ML-r2SCAN and HSE06 gives trigonal Sr₃ZnGe₂O₈ [P3̄m1, no. 164] a second-order elastic constant C33 of 237 GPa.
ML-r2SCAN predicts that monoclinic FeCo₆Zn₃ [P2₁/m, no. 11] has a density of states at the Fermi level of 0.50 per eV per atom.
ML-r2SCAN gives orthorhombic Y₂Zr₇C₁₀ [Cmmm, no. 65] an elastic modulus (E) of 311 GPa.
ML-r2SCAN predicts that tetragonal RaNi₂P₂ [I4/mmm, no. 139] has an α_s (opaque sample) of 48 %.
ML-r2SCAN gives Hf6ZnSn [Immm] a quasi-static Q_LSPR (−ε_1/ε_2) at 633 nm of 0.1.
ML-r2SCAN gives monoclinic K₂HgGeS₄ [Pc, no. 7] a max. coupling kt² of 4.2 %.
ML-HSE06 predicts that a (110)-oriented orthorhombic ZnAlSbTe surface [Pmn2₁, no. 31] (from the bulk band edges) has an electron affinity χ of 3.1 eV.
ML-r2SCAN+U shifted to the HSE06 gap predicts that monoclinic NCu₄VBP₂O₈(OCu) [P2₁/c, no. 14] has a threshold energy for direct absorption of 10 per micrometer of 3.3 eV.